Surrogate-model predictions

When substitutional platinum on the silicon sublattice beside a sodium atom occupying a silicon site in diamond cubic Si (Fd-3m) is calculated with surrogate HSE06, the charge-conserving binding energy for Na_Si(0) + Pt_Si(0) → Na_Si–Pt_Si(0) is 1.88 eV. We ran surrogate HSE06 on the nearest-neighbour configuration of an extra O atom between lattice sites and a single Zn atom replacing Si in α-quartz SiO2 (P3221) and found that its energy lowering upon pairing, Zn_Si(-1) + O_i(0) → Zn_Si–O_i(-1) is 1.91 eV. We ran estimated HSE06 on N on Se's site next to interstitial Mn in 2H-WSe2 (P63/mmc) and found that its binding energy evaluated at the valence band's top is 1.29 eV. We ran ML-estimated HSE06 on the 1NN complex of Nb substituting for W with Se on the S sublattice in 2H-WS2 and found that its binding energy for E_F pinned at the valence band's top is -0.06 eV. We ran surrogate HSE06 on substitutional Sr on the B site directly beside Al substituting for B in bulk hexagonal BN and found that its binding energy (positive if they attract) (Fermi level at the valence band's top) is 1.16 eV. We ran estimated HSE06 on carbon in place of one nitrogen atom paired with calcium in place of one gallium atom in α-GaN and found that its binding energy with pair and constituents neutral is 0.76 eV. When a complex of germanium substituting for indium and potassium at an indium site in bixbyite In2O3 is calculated with ML-predicted HSE06, the binding energy (positive if they attract) (Ge_In(+1) + K_In(+1) → Ge_In–K_In(+2)) is 0.56 eV. We ran ML-HSE06 on the nearest-neighbour pair of one Sb atom in place of a host Si atom and the Al_Si substitutional defect in 4H-SiC (P63mc) and found that its neutral complex dissociation energy is 3.39 eV. When one Be atom in place of a host Zr atom next to Sb substituting for Zr in HfZrO4 (Pc) (an ordered alloy) is calculated with ML-estimated HSE06, the fixed-charge binding energy (q = +2) is 0.32 eV. We ran estimated HSE06 on the first-neighbour pair formed by the P_N substitutional defect and the Re_Si substitutional defect in beta-Si3N4 and found that its binding energy (positive if they attract) (Fermi level at mid-gap) is 0.78 eV. When Si occupying one Y site as a nearest neighbour of substitutional Ti on the Y site in cubic Y2O3 is calculated with ML-estimated HSE06, the binding energy (positive if they attract) (Si_Y(0) + Ti_Y(0) → Si_Y–Ti_Y(0)) is 0.91 eV. When the nearest-neighbour configuration of the Co interstitial and Sr on the Zr sublattice in monoclinic ZrO2 is calculated with ML-HSE06, the binding energy associated with Sr_Zr(-2) + Co_i(-1) → Sr_Zr–Co_i(-3) is 0.11 eV. We ran ML-predicted HSE06 on a complex of C on the O site and a vacancy on the Ga site in monoclinic Ga2O3 and found that its binding energy (positive if they attract) (Fermi level at mid-gap) is 6.86 eV. We ran estimated HSE06 on a complex of Ti on the Ge sublattice and substitutional Fe on the Ge site at nearest-neighbour separation in quartz-type GeO2 and found that its fixed-charge binding energy (q = 0) is 0.22 eV. When a nearest-neighbor pair of interstitial Cl and Si at a Ga site in zinc-blende GaAs is calculated with surrogate HSE06, the binding energy of the pair in charge state 0 is 0.62 eV. We ran estimated HSE06 on the 1NN complex of C substituting for N with a single N interstitial in wurtzite AlN and found that its binding energy of the pair in charge state +3 is 3.07 eV. When the Se-on-O substitution and the Mg_Hf substitutional defect on neighbouring sites in monoclinic HfO2 is calculated with surrogate HSE06, the neutral binding energy is 3.29 eV. When a complex of the Y_Ga substitutional defect and the Al-on-Ga substitution at nearest-neighbour separation in zinc-blende GaSb is calculated with ML-HSE06, the binding energy associated with Al_Ga(0) + Y_Ga(0) → Al_Ga–Y_Ga(0) is 0.02 eV. When the nearest-neighbour pair of substitutional Al on the Si site and an empty Ge lattice site in SiGe, ordered as zinc blende (the real alloy is random) is calculated with surrogate HSE06, the binding energy of the neutral pair is 0.97 eV. We ran ML-estimated HSE06 on a nearest-neighbor pair of substitutional N on the O sublattice and Li substituting for Be in wurtzite BeO and found that its binding energy (positive if they attract) (Li_Be(0) + N_O(+1) → Li_Be–N_O(+1)) is 1.88 eV. We ran ML-HSE06 on a single Cu interstitial adjacent to interstitial H in diamond and found that its binding energy (Fermi level at the valence band's top) is -0.75 eV. When the complex formed by a missing molybdenum atom and interstitial vanadium in molybdenite (MoS2) (P6_3/mmc, #194) is calculated with estimated HSE06, the binding energy (v_{Mo}′′ + vanadium_{i}^× -> (v_{Mo}–vanadium_{i})′′, isolated defects minus complex) is 3.32 eV. We ran surrogate HSE06 on an extra F atom between lattice sites and a single Sn atom replacing Sc side by side in C-type Sc2O3 and found that its binding energy in the neutral charge state is 3.91 eV. When substitutional Cu on the Al sublattice paired with Nb on the Al site in cubic AlAs is calculated with ML-estimated HSE06, the binding energy (Fermi level at mid-gap) is 0.93 eV.